amorphous Sn84Zn9Ga7 oxide by ML-r²SCAN (remark: a learned potential made the glass) => static dielectric constant 14.5
Sc3GaN4 (Immm), (112) slab by ML-r²SCAN => E_surf 1.38 J m⁻²
Y2GaZn (P63/mmc) by ML-PBEsol => compression modulus 66 GPa
Ti2Ni2InSb (I-42d) by ML-r²SCAN => ε∞ 23.3
R-3m CdCN2(01-12) on F-43m InSb(110) by ML-r2SCAN+rVV10 with HSE06 band edges => valence band offset of CdCN2 with respect to InSb -1.30 eV
antimonene monolayer in contact with Pd (100) by ML-r2SCAN+rVV10 with HSE06 band edges (remark: this method failed a lab check) => φBn 1.02 eV
SiO2/HfO2 (amorphous, oxide dipole layer with Nb/Ho = 50/50) by ML-r²SCAN (remark: a learned potential made the glass; this method failed a lab check; the HfO2 is largely crystalline) => threshold voltage shift ΔVth -0.143 V
Ag3Mn(CO4)2 (P-1) by ML-r2SCAN+U and HSE06 => εs 11.9
Th4H5N9Mg (Fmm2), Va_{H} defect by ML-HSE06 (remark: further charges may be stable) => trap level Et − Ev (+1/0) 0.65 eV
Li2ZnSnSe3S (Cm), temperature: 300 by ML-r²SCAN => isotopically pure average lattice thermal conductivity at 300 K (r2SCAN, BTE) 7.5 W/(m·K)
monolayer SnO on AuAl2(111) by ML-r2SCAN+rVV10 with HSE06 band edges (remark: this method failed a lab check) => φBn 1.62 eV
Hg4Te3S (R3m), (0001) surface by ML-r²SCAN => E_surf 0.12 J m⁻²
PaCo3B2 (F222) by ML-r²SCAN => predicted band-gap energy 0.00 eV
YCu2Ge2 (I4/mmm) by ML-PBEsol => modulus of rigidity 61 GPa
Y3AuGa3 (C2/m) by ML-r²SCAN => compression modulus 82 GPa
BaAg2SnF8 (P2/m) by ML-r²SCAN (remark: without LO-TO splitting) => highest-frequency Γ mode without LO–TO splitting 539 cm^-1